Within an ML model of a dielectric-dependent hybrid + SOC, the Bi0.5La0.5InO3/Bi0.5Y0.5ScO3 heterojunction, coherently strained to (001)-oriented AgNbO3 (remark: this method failed a lab check) is found to have a ΔEv (La0.5Bi0.5InO3 relative to Y0.5Bi0.5ScO3) of -0.15 eV.
PbGeO3/AgNbO3 on SrHf0.5Ti0.5O3(001) was studied in an ML model of a dielectric-dependent hybrid + SOC (remark: this method failed a lab check), where its ΔEv (PbGeO3 relative to AgNbO3) equals 0.02 eV.
Within an ML model of a dielectric-dependent hybrid + SOC, the Y0.5La0.5ScO3/CaTi0.5Zr0.5O3 heterojunction, coherently strained to (001)-oriented SrTiO3 (remark: this method failed a lab check) is found to have a ΔEv (La0.5Y0.5ScO3 relative to CaZr0.5Ti0.5O3) of 0.31 eV.
the YScO3/PbTiO3 heterojunction, coherently strained to (001)-oriented CaSnO3 was studied in an ML model of a dielectric-dependent hybrid + SOC (remark: this method failed a lab check), where its ΔEv (YScO3 relative to PbTiO3) equals -1.16 eV.